About these data: all values are estimated by a machine-learned model of the named method and are neither calculated nor measured. Some random noise has been added.

The ML-predicted r2SCAN+rVV10 value of the relaxed adhesion energy (work per area to split the interface, minimized over which surface keeps the impurity) for an overlayer of Na(110) on TaN-ended TaN(0001) (ε-TaN structure) with C at 2.1 atoms per nm² at the buried interface (remark: this method has passed no lab check, and failed one on pairs that react) is 1.92 J/m2.
With exchange and correlation described by ML-predicted r2SCAN+rVV10, the relaxed film-substrate work of separation for the Ni(111)/WO3(010) (monoclinic tungsten trioxide structure) stack with 13.5 atoms of O per square nanometre between the layers (remark: this method failed a lab check: a work of adhesion's change between two substrates) is 0.7 J/m2.
Turning to an overlayer of Au(111) on bixbyite-type Sc2O3(110) with H at a coverage of 0.22 ML at the buried interface (remark: this method failed a lab check: a work of adhesion's change between two substrates), the ML-predicted r2SCAN+rVV10 interfacial work of separation (both surfaces relaxed, impurity retained by the one that binds it more strongly) amounts to 0.7 J/m².
The ML-predicted r2SCAN+rVV10 value of the relaxed separation work (lower of the values for leaving the impurity on the film or on the substrate) for the Au(001)/SnO2(100) (rutile structure) junction incorporating S at a coverage of 0.45 ML (remark: this method failed a lab check: a work of adhesion's change between two substrates) is about 0.5 J/m².
Note on the Au(111)-on-B-ended CuAl2-type W2B(001) interface carrying 7.6 atoms/nm² of Cr (remark: not checked against measurements): interfacial work of separation (both surfaces relaxed, impurity retained by the one that binds it more strongly) with ML-predicted r2SCAN is about 2.6 J/m².
We report the ML-predicted r2SCAN+rVV10 impurity-modified work of separation for lithiophosphate-type Li3PO4(110) covered first with Cl impurities at 1.2e15 cm⁻² and then with Sn(100) (remark: this method failed a lab check: a work of adhesion's change between two substrates) as about 0.32 J/m².
The ML-predicted r2SCAN data give the work of separation (relaxed separated slabs minus the joined interface, per unit area, with the impurity on its preferred side) for Ta(110) deposited over 0.45 ML of Cr on rock salt-type NaCl(001) (remark: not checked against measurements) as 0.61 J/m2.
The ML-predicted r2SCAN value of the relaxed interfacial work of separation for the V(110)/Ti5Si3(10-10) (Mn5Si3 structure) interface after the addition of 2.6 atoms/nm² of F (remark: not checked against measurements) is about 3.71 J/m2.
